Predictions of a model fitted to DFT for materials that may not exist

Calculations on Ho5SbTe5 (C2/m) with ML-r²SCAN+rVV10 yield an imaginary dielectric function ε<sub>2</sub> (interband only) at 1.5 eV of 2.41.
Calculations on Ca<sub>2</sub>Ir<sub>3</sub>PdSb<sub>4</sub> (P-4m2) with ML-r²SCAN yield a reflectance at a wavelength of 650 nm of 55.2 %.
Calculations on Ca<sub>5</sub>Ir<sub>6</sub>O<sub>18</sub> (Im-3) with ML-r²SCAN yield a mean atomic volume of 12.7 Å³ per atom.
Calculations on SrPd<sub>3</sub> (Pnma) with ML-r²SCAN yield a minimum unscreened plasma frequency of 1.98 eV.